{"formula": "rhombohedral InGaZnO₄(11-20) covered by rhombohedral PdCoO₂(01-12)", "xc": "ML-r2SCAN+rVV10 with HSE06 band edges", "remark": "this method failed a lab check", "n-type Schottky barrier height [eV]": 0.58}
{"formula": "trigonal IrSCl", "sg": "#156", "xc": "ML-r2SCAN and r2SCAN+rVV10", "ε_s": 9.6}
{"formula": "Na2BO2(OH)", "sg": "Pnma", "xc": "ML-r2SCAN", "remark": "without LO-TO splitting", "highest Γ-point phonon frequency [cm^-1]": 2916}
{"formula": "orthorhombic Cr₆NbSc", "sg": "#64", "xc": "ML-r2SCAN", "modulus of rigidity (G) [GPa]": 58}
{"formula": "non-crystalline Al–Hf–O–N (32.1 at.% Al, 8.5 at.% Hf, 47.5 at.% O and 11.9 at.% N)", "xc": "ML-r2SCAN+rVV10", "remark": "a learned potential made the glass", "Young's modulus (Y) [GPa]": 169}
{"formula": "monoclinic Cr₂MnAg₂S₆", "sg": "#12", "xc": "ML-r2SCAN", "electron band mass [m_e]": 2.12}
{"formula": "a-AlO₀.₃₃N₀.₇₈–InGaAs₂ interface", "xc": "ML-r2SCAN with hybrid band edges", "remark": "a learned potential made the glass; this method failed a lab check", "conduction-edge offset (insulator relative to the semiconductor) [eV]": 2.12}
{"formula": "orthorhombic Sr₃GeO", "sg": "#74", "xc": "ML-r2SCAN+rVV10", "ΔE_f [eV atom⁻¹]": -1.65}